Surrogate-model predictions

compound & space group & case & theory & remark & result \\
\hline
HfO2 & Pca21 & first-neighbour pair formed by substitutional B on the Hf site and a single W atom replacing Hf & estimated HSE06 & shallow levels aren't counted & 0/-1 level relative to the VBM 3.82 eV \\
α-quartz SiO2 & - & Al substituting for Si paired with Se replacing an O atom & ML-HSE06 & shallow levels aren't counted & transition level for +3/+2 relative to the VBM 0.89 eV \\